1. 4H-SiC(000-1)/La5Si3 interface: ML-r2SCAN with HSE06 band edges (remark: this method failed a lab check) electron barrier height 2.1 eV
2. BeCdFe2Ge2As4P6 (Pmm2): ML-HSE06+D3 formation energy per atom -0.2 eV/atom
3. monoclinic Pb2Ta2O7 (lead pyrotantalate) (C2, #5): ML-r²SCAN (remark: without LO-TO splitting) highest phonon wavenumber at q = 0 (without LO–TO splitting) 880 cm-1
4. FeAl3Si2(110)/CaO2(001) interface: ML-r2SCAN+rVV10 (remark: this method failed a lab check) work of interfacial separation 6.5 J/m2
5. rhombohedral Ba2BiVO6 (R-3, #148), (11-20) face: ML-r2SCAN+rVV10 ionization potential (IP) 5.4 eV
6. ZrAl3 on Ga2AsSb(001): ML-r²SCAN areal energy density of the interface 0.9 J/m2
7. monoclinic YMn3C6 (P21/m, #11), (10-3) face, from the bulk band edges: ML-r²SCAN ionization potential (IP) 4.2 eV
8. triclinic Eu3Al11Zn22 (P1, #1): ML-r²SCAN modulus of rigidity (G) 47 GPa
9. non-crystalline SnO2-SiO2 (molar ratio 93:7): ML-r2SCAN with HSE06's shift (remark: a learned potential made the glass; this method failed a lab check) estimated E_Tauc 2.3 eV
10. non-crystalline CaO–SnO2 (65 mol% CaO, 35 mol% SnO2): ML-r2SCAN with HSE06's shift (remark: a learned potential made the glass; this method failed a lab check) estimated E_Tauc 3.5 eV
11. non-crystalline Al3Te44Se53 (at.%): ML-r2SCAN with HSE06's shift (remark: a learned potential made the glass; this method failed a lab check) estimated E_Tauc 0.7 eV
12. amorphous SiO2/HfO2 with a mixed-oxide dipole layer (75% W, 25% Ta): ML-r²SCAN (remark: a learned potential made the glass; this method failed a lab check; the HfO2 is largely crystalline) ΔV_th -0.22 V
13. Na3AlO3 (C2/m): ML-r²SCAN static ε_r 7
14. hexagonal YCdAl (P63mc, #186): ML-r2SCAN+rVV10 formation energy per atom -0.5 eV/atom
15. AlP/In0.75Ga0.25As0.125Sb0.875 on a (001) InAs0.375P0.625 substrate: ML-HSE06 with spin–orbit coupling (remark: this method failed a lab check) conduction band discontinuity ΔE_c (positive if higher in In0.75Ga0.25As0.125Sb0.875) 0.2 eV
16. InSe monolayer supported on Re(10-10): ML-r2SCAN+rVV10 with HSE06 band edges (remark: this method failed a lab check) electron barrier height 1.0 eV